# Approximate values from a learned model for possibly hypothetical materials (not calculations)

ML-r2SCAN+rVV10 run on melt-quenched amorphous 60.4SiO2·26WO3·9.4HfO2·4.2Al2O3 (remark: a learned potential made the glass) finished: mass density (ρ) = 3.79 g/cm3
ML-HSE06 run on BaSr2CaCo2F12 in Pnna finished: high-frequency relative permittivity = 2.27
ML-HSE06 run on V3InF8 in P1 finished: high-frequency relative permittivity = 2.94
ML-r2SCAN+rVV10 run on amorphous Zn81Sn19 oxide (remark: a learned potential made the glass) finished: mass density (ρ) = 5.89 g/cm3
ML-HSE06+SOC run on interface of CdSe with Mg0.5Cd0.5Se, coherently strained to (110)-oriented GaAs0.3125Sb0.6875 (remark: this method failed a lab check) finished: VBO (CdSe − Cd0.5Mg0.5Se) = 0.47 eV
ML-r²SCAN run on TaWC in P4/nmm, neutral vacant Ta site, μ_Ta at the Ta-rich limit finished: defect formation energy = 3.67 eV
ML-HSE06 run on MgSrSb4 in C2 finished: estimated E_gap = 0.52 eV
ML-r²SCAN run on Y7TiIr16O48 in P31m finished: modulus of elasticity in shear = 55 GPa
ML-r2SCAN, from the Fermi surface run on Ba2Ni2Ag in C2/c finished: ⟨ħω_p⟩ = 2.24 eV
ML-r²SCAN run on Na3Ca2NbO6 in Fddd finished: m_h* = 4.5 m₀
ML-r²SCAN run on Zn10Fe3Pt4C in R-3m finished: formation energy = -0.22 eV per atom
ML-r2SCAN+U run on Ba2LiTi2W2O12 in C2/m, for T = 300 K finished: lattice thermal conductivity κ_pure of isotopically pure material = 3.5 W/(m K)